At the ML-r2SCAN with hybrid band edges level, the interface between B₀.₈Ta₀.₂O₁.₇ and 4H-SiC (remark: a learned potential made the glass; this method failed a lab check) shows a conduction band offset (CBO, B₀.₈Ta₀.₂O₁.₇ minus 4H-SiC) of 1.57 eV.

According to ML-r2SCAN with hybrid band edges, the interface between Er₀.₆Nb₀.₄O₁.₁₆N₀.₅ and GaN (remark: a learned potential made the glass; this method failed a lab check; 4f levels left out) has a conduction band offset (CBO, Er₀.₆Nb₀.₄O₁.₁₆N₀.₅ minus GaN) of 0.62 eV.

At the ML-r2SCAN with hybrid band edges level, the interface between Hf₀.₇Sb₀.₃O₂.₁₅ and GaN (remark: a learned potential made the glass; this method failed a lab check) shows a conduction band offset (CBO, Hf₀.₇Sb₀.₃O₂.₁₅ minus GaN) of 1.13 eV.

At the ML-r2SCAN with hybrid band edges level, the interface between Nb₀.₇Er₀.₃O₂.₂ and InGaSb₂ (remark: a learned potential made the glass; this method failed a lab check; 4f levels left out) shows a conduction band offset (CBO, Nb₀.₇Er₀.₃O₂.₂ minus InGaSb₂) of 1.72 eV.

At the ML-r2SCAN with hybrid band edges level, amorphous Si0.9Mg0.1O1.9 on Ga2AsP (remark: a learned potential made the glass; this method failed a lab check) shows a conduction band offset (CBO, Si₀.₉Mg₀.₁O₁.₉ minus Ga₂AsP) of 3.33 eV.

According to ML-r2SCAN with hybrid band edges, the interface between Si₀.₈Sn₀.₂O₁.₈ and GaN (remark: a learned potential made the glass; this method failed a lab check) has a conduction band offset (CBO, Si₀.₈Sn₀.₂O₁.₈ minus GaN) of 1.71 eV.

At the ML-r2SCAN with hybrid band edges level, the interface between Ta₀.₉B₀.₁O₂.₄ and GaN (remark: a learned potential made the glass; this method failed a lab check) shows a conduction band offset (CBO, Ta₀.₉B₀.₁O₂.₄ minus GaN) of 1.28 eV.

At the ML-r2SCAN with hybrid band edges level, the interface between Si₀.₈In₀.₂O₁.₉ and WSe₂ monolayer (remark: a learned potential made the glass; this method failed a lab check) shows a conduction band offset (CBO, Si₀.₈In₀.₂O₁.₉ minus WSe₂) of 0.62 eV.

According to ML-r2SCAN with hybrid band edges, the interface between B₀.₇Ti₀.₃ON₀.₄₃ and Si (remark: a learned potential made the glass; this method failed a lab check) has a conduction band offset (CBO, B₀.₇Ti₀.₃O₁N₀.₄₃ minus Si) of 1.11 eV.

According to ML-r2SCAN with hybrid band edges, the interface between Al₀.₅Zr₀.₅O₁.₂₇N₀.₃₂ and WSe₂ monolayer (remark: a learned potential made the glass; this method failed a lab check) has a conduction band offset (CBO, Al₀.₅Zr₀.₅O₁.₂₇N₀.₃₂ minus WSe₂) of 1.09 eV.

According to ML-r2SCAN with hybrid band edges, the interface between ScNbO₄ and 4H-SiC (remark: a learned potential made the glass; this method failed a lab check) has a conduction band offset (CBO, ScNbO₄ minus 4H-SiC) of -0.11 eV.

At the ML-r2SCAN with hybrid band edges level, amorphous Dy0.7Al0.3O0.91N0.39 on GaN (remark: a learned potential made the glass; this method failed a lab check; 4f levels left out) shows a conduction band offset (CBO, Dy₀.₇Al₀.₃O₀.₉₁N₀.₃₉ minus GaN) of 1.16 eV.

According to ML-r2SCAN with hybrid band edges, amorphous Si0.8Ge0.2O2 on InGaAs2 (remark: a learned potential made the glass; this method failed a lab check) has a conduction band offset (CBO, Si₀.₈Ge₀.₂O₂ minus InGaAs₂) of 3.87 eV.

According to ML-r2SCAN with hybrid band edges, the interface between HfₓSi₁₋ₓO₂ (x = 0.8) and Si (remark: a learned potential made the glass; this method failed a lab check) has a conduction band offset (CBO, Hf₀.₈Si₀.₂O₂ minus Si) of 1.68 eV.

According to ML-r2SCAN with hybrid band edges, the interface between Sc₀.₇Y₀.₃S₁.₅ and GaN (remark: a learned potential made the glass; this method failed a lab check) has a conduction band offset (CBO, Sc₀.₇Y₀.₃S₁.₅ minus GaN) of 0.99 eV.

According to ML-r2SCAN with hybrid band edges, amorphous Y0.7Zr0.3O1.65 on InAs (remark: a learned potential made the glass; this method failed a lab check) has a conduction band offset (CBO, Y₀.₇Zr₀.₃O₁.₆₅ minus InAs) of 3.21 eV.

According to ML-r2SCAN with hybrid band edges, the interface between Al₀.₆Si₀.₄O₁.₂₄N₀.₃₁ and 4H-SiC (remark: a learned potential made the glass; this method failed a lab check) has a conduction band offset (CBO, Al₀.₆Si₀.₄O₁.₂₄N₀.₃₁ minus 4H-SiC) of 1.45 eV.

At the ML-r2SCAN with hybrid band edges level, the interface between Ho₀.₆Sc₀.₄O₁.₅ and MoS₂ monolayer (remark: a learned potential made the glass; this method failed a lab check; 4f levels left out) shows a conduction band offset (CBO, Ho₀.₆Sc₀.₄O₁.₅ minus MoS₂) of 3.32 eV.

According to ML-r2SCAN with hybrid band edges, the interface between Sc₀.₉Er₀.₁O₀.₉₁N₀.₃₉ and InP (remark: a learned potential made the glass; this method failed a lab check; 4f levels left out) has a conduction band offset (CBO, Sc₀.₉Er₀.₁O₀.₉₁N₀.₃₉ minus InP) of 1.96 eV.

At the ML-r2SCAN with hybrid band edges level, the interface between Sm₂Te₃ and Ga₂AsP (remark: a learned potential made the glass; this method failed a lab check; 4f levels left out) shows a conduction band offset (CBO, Sm₂Te₃ minus Ga₂AsP) of 0.84 eV.

According to ML-r2SCAN with hybrid band edges, the interface between Tb₂O₃ and WS₂ monolayer (remark: a learned potential made the glass; this method failed a lab check; 4f levels left out) has a conduction band offset (CBO, Tb₂O₃ minus WS₂) of 2.91 eV.

According to ML-r2SCAN with hybrid band edges, the interface between Y₀.₈Al₀.₂O₁.₅ and Ge (remark: a learned potential made the glass; this method failed a lab check) has a conduction band offset (CBO, Y₀.₈Al₀.₂O₁.₅ minus Ge) of 2.67 eV.

At the ML-r2SCAN with hybrid band edges level, amorphous Dy0.6Nb0.4O1.9 on GaSb (remark: a learned potential made the glass; this method failed a lab check; 4f levels left out) shows a conduction band offset (CBO, Dy₀.₆Nb₀.₄O₁.₉ minus GaSb) of 1.51 eV.

According to ML-r2SCAN with hybrid band edges, the interface between Gd₀.₇Ba₀.₃O₀.₉₈N₀.₂₅ and GaN (remark: a learned potential made the glass; this method failed a lab check) has a conduction band offset (CBO, Gd₀.₇Ba₀.₃O₀.₉₈N₀.₂₅ minus GaN) of 0.69 eV.

According to ML-r2SCAN with hybrid band edges, the interface between GeₓTi₁₋ₓO₂ (x = 0.6) and 4H-SiC (remark: a learned potential made the glass; this method failed a lab check) has a conduction band offset (CBO, Ge₀.₆Ti₀.₄O₂ minus 4H-SiC) of 0.43 eV.

At the ML-r2SCAN with hybrid band edges level, amorphous Zr0.8Pr0.2O1.9 on GaN (remark: a learned potential made the glass; this method failed a lab check; 4f levels left out) shows a conduction band offset (CBO, Zr₀.₈Pr₀.₂O₁.₉ minus GaN) of 1.43 eV.

At the ML-r2SCAN with hybrid band edges level, the interface between Y₀.₆B₀.₄O₁.₅ and 4H-SiC (remark: a learned potential made the glass; this method failed a lab check) shows a conduction band offset (CBO, Y₀.₆B₀.₄O₁.₅ minus 4H-SiC) of 1.05 eV.

At the ML-r2SCAN with hybrid band edges level, amorphous Ti0.8Al0.2O1.9 on Ge (remark: a learned potential made the glass; this method failed a lab check) shows a conduction band offset (CBO, Ti₀.₈Al₀.₂O₁.₉ minus Ge) of 1.25 eV.

According to ML-r2SCAN with hybrid band edges, the interface between SiₓGe₁₋ₓO₂ (x = 0.7) and MoTe₂ monolayer (remark: a learned potential made the glass; this method failed a lab check) has a conduction band offset (CBO, Si₀.₇Ge₀.₃O₂ minus MoTe₂) of 1.59 eV.

At the ML-r2SCAN with hybrid band edges level, amorphous Ti0.8Zr0.2O2 on monolayer MoTe2 (remark: a learned potential made the glass; this method failed a lab check) shows a conduction band offset (CBO, Ti₀.₈Zr₀.₂O₂ minus MoTe₂) of 0.03 eV.

According to ML-r2SCAN with hybrid band edges, amorphous Si0.9Y0.1O1.95 on GaAs (remark: a learned potential made the glass; this method failed a lab check) has a conduction band offset (CBO, Si₀.₉Y₀.₁O₁.₉₅ minus GaAs) of 3.66 eV.

According to ML-r2SCAN with hybrid band edges, the interface between Nd₀.₇B₀.₃O₁.₀₉N₀.₂₇ and 4H-SiC (remark: a learned potential made the glass; this method failed a lab check; 4f levels left out) has a conduction band offset (CBO, Nd₀.₇B₀.₃O₁.₀₉N₀.₂₇ minus 4H-SiC) of 0.30 eV.